Machine-learning estimates for materials that may not exist:

Formula  Symmetry  System  Theory  Remark  Result
KYO2  R-3m  (0001) surface  ML-DFT (r2SCAN)  -  ionization energy 1.9 eV
Fe2MoRe  Fm-3m, cubic  -  ML-DFT (r2SCAN)  -  predicted band gap 0.0 eV
Ti2VGe6  C222  -  ML-DFT (r2SCAN)  -  plasma frequency 3.8 eV
NiAl(110)/MgTiO3(10−14) interface  -  -  ML-r2SCAN+rVV10  this method failed a lab check  work of separation 1.0 J/m²
Nb3Au2Sn2  P4/mmm, tetragonal  -  ML-DFT (r2SCAN)  -  energy of formation -0.1 eV/atom
Ta8Pt3W2  P-1, triclinic  (021) surface  ML-DFT (r2SCAN)  -  surface energy 2.8 J/m2
TlAg2SbS4  Ama2, orthorhombic  temperature: 300  ML-DFT (r2SCAN)  -  mean lattice thermal conductivity with one isotope of each element at 300 K by the Boltzmann equation in r2SCAN 0.30 W/(m K)
MgBr2·2H2O  C2/m, monoclinic  -  ML-r2SCAN+rVV10  without LO-TO splitting  top optical phonon 3705 cm-1
MgxZn1−xO (x = 0.125)/GaN interface, pseudomorphic on Al0.9375Ga0.0625N(0001)  -  -  ML-HSE06 with spin–orbit coupling  this method failed a lab check  hole barrier from the first layer into the second 0.0 eV
Ac3TaO7  Cmcm, orthorhombic  Ac vacancy migration, ion charge: 3, path: the easiest  ML-r2SCAN on a learned potential's paths  -  migration barrier 1.9 eV
LiIrCu  C2/m, monoclinic  -  ML-DFT-PBEsol  -  phonon-limited resistivity at 300 K 14 μΩ cm
C12H12N2O4  Cc, monoclinic  (010) surface  ML-DFT (r2SCAN)  -  surface energy 0.1 J/m2
YPd4Ga6  P-6m2  (0001) surface  ML-DFT (r2SCAN)  -  surface energy 1.2 J/m2
Li3BaHoO4  P21/m, monoclinic  -  ML-DFT (r2SCAN)  -  bulk modulus 96 GPa
Ni2B on ZnTe(001)  -  -  ML-DFT (r2SCAN)  -  interface energy 1.5 J/m²
Co2AlP  P21/m  -  ML-DFT (r2SCAN)  -  energy of formation -0.4 eV/atom
Cu2ZnGeS4(001) [I-42m] grown on FeS2(100) [Pa-3]  -  -  ML-r2SCAN+rVV10 with HSE06 band edges  -  valence offset (film less substrate) 0.9 eV
film of HfSiO4(101) [I41/amd] on MoTe2(0001) [P63/mmc], coincidence cell 2  -  -  ML-r2SCAN+rVV10  this method failed a lab check  work of separation 0.5 J/m²
Na2Sr2AgSbP14  P1  (110) surface, from the bulk band edges  ML-hybrid DFT (HSE06)  -  ionization energy 4.7 eV
PdCoO2(01-12) [R-3m] deposited on BaZrO3(100) [Pm-3m]  -  -  ML-r2SCAN+rVV10 with HSE06 band edges  this method failed a lab check  electron barrier 2.2 eV
V8Ru  I4/mmm, tetragonal  -  ML-DFT-PBEsol  -  shear modulus 44 GPa
Ba3SbN  P63/mmc  Cr on Ba's site  ML-hybrid DFT (HSE06)  further charges may be stable  transition level above valence band (+1/0) 0.6 eV
GdPt3Ga  P4mm  (101) surface  ML-r2SCAN+rVV10  -  surface energy 1.8 J/m2
amorphous Ge25As17Se58  -  -  ML-r2SCAN+rVV10  a learned potential made the glass  formation energy -0.1 eV/atom